Estimated by a model fitted to DFT

alpha-quartz O2Si, Sb-Li pair (Sb_Si–Li_i)
functional: ML-predicted DFT-HSE06
complex binding energy for (Sb_Si-Li_i)^0 formed from Sb_Si^- + Li_i^+ (energy cost of separating the pair): 1.76 eV

monoclinic HfO2 (space group P21/c), interstitial Be next to interstitial Cr
functional: ML-predicted DFT-HSE06
complex binding energy for neutral pair from neutral constituents (energy cost of separating the pair): 0.74 eV

α-Al2O3 (space group R-3c), C on O's site next to interstitial F
functional: estimated DFT-HSE06
complex binding energy for neutral pair from neutral constituents (energy cost of separating the pair): 3.21 eV

h-BN (space group P63/mmc), Li on B's site next to W on B's site
functional: ML-estimated DFT-HSE06
complex binding energy for (Li_B-W_B)^2+ formed from Li_B^0 + W_B^2+ (energy cost of separating the pair): 2.85 eV

ordered Hf0.5Zr0.5O2 (space group Pc), Al-Cr pair (Al_Zr–Cr_i), alloy in an ordered configuration
functional: surrogate DFT-HSE06
complex binding energy for (Al_Zr-Cr_i)^2+ formed from Al_Zr^- + Cr_i^3+ (energy cost of separating the pair): 1.7 eV

N2OSi2 (space group Cmc21), S-Be pair (S_N–Be_i)
functional: ML-estimated DFT-HSE06
complex binding energy for neutral pair from neutral constituents (energy cost of separating the pair): 0.72 eV

zincblende AsGa, Ge-K pair (Ge_Ga–K_Ga)
functional: estimated DFT-HSE06
complex binding energy for (Ge_Ga-K_Ga)^- formed from Ge_Ga^+ + K_Ga^2- (energy cost of separating the pair): 0.64 eV

alpha-SnO (space group P4/nmm), Ag on Sn's site next to interstitial Cr
functional: estimated DFT-HSE06
complex binding energy for (Ag_Sn-Cr_i)^+ formed from Ag_Sn^- + Cr_i^2+ (energy cost of separating the pair): 1 eV

2H-Se2W (space group P63/mmc), Al-As pair (Al_W–As_Se)
functional: ML-predicted DFT-HSE06
complex binding energy for (Al_W-As_Se)^2- formed from Al_W^- + As_Se^- (energy cost of separating the pair): -0.33 eV

wurtzite AlN (space group P63mc), P on N's site next to interstitial H
functional: estimated DFT-HSE06
complex binding energy for (P_N-H_i)^- formed from P_N^0 + H_i^- (energy cost of separating the pair): 0.25 eV

3C-CSi (space group F-43m), P-Se pair (P_Si–Se_C)
functional: ML-DFT-HSE06
complex binding energy for (P_Si-Se_C)^+ formed from P_Si^+ + Se_C^2+ + 2 e⁻ (energy cost of separating the pair): -0.16 eV

wurtzite OZn, Be-F pair (Be_Zn–F_i)
functional: ML-estimated DFT-HSE06
complex binding energy for Fermi energy at the valence band edge (energy cost of separating the pair): 0.63 eV